* BiHgCa2O4 in I4/mmm: ML-GGA-PBEsol ρ(300 K) 22.1 μΩ-cm
* Zn5CuSr6 in Cmmm: ML-r²SCAN ρ(300 K) 31.6 μΩ-cm
* Zn8Rh9Y2 in R-3m: ML-r²SCAN ρ(300 K) 32.4 μΩ-cm
* Al2PdOs in P4/mmm: ML-r²SCAN ρ(300 K) 6.0 μΩ-cm
* Sc3S4 in Cmmm: ML-GGA-PBEsol ρ(300 K) 20.0 μΩ-cm
* GaDy in Pbcm: ML-r²SCAN ρ(300 K) 90 μΩ-cm
* Zn2PdNb in Fm-3m: ML-GGA-PBEsol ρ(300 K) 26.3 μΩ-cm
* InPdEu in P-62m: ML-r²SCAN ρ(300 K) 40.1 μΩ-cm
* OsW2Ti in F-43m: ML-r²SCAN ρ(300 K) 11.3 μΩ-cm
* Mg4Ge3Si in P21/m: ML-GGA-PBEsol ρ(300 K) 55 μΩ-cm
* Ra3SnO in Pm-3m: ML-r²SCAN ρ(300 K) 74 μΩ-cm
* GaZrHf6N4 in Pm-3m: ML-r²SCAN ρ(300 K) 43.6 μΩ-cm
* AlFeSc2C in P4/mmm: ML-r²SCAN ρ(300 K) 32.8 μΩ-cm
* RuAu2Ca4C5 in C2: ML-GGA-PBEsol ρ(300 K) 76 μΩ-cm
* Ir4Mg7La3 in C2/m: ML-r²SCAN ρ(300 K) 52 μΩ-cm
* Pd4HoAs2 in P4_2/mnm: ML-r²SCAN ρ(300 K) 52 μΩ-cm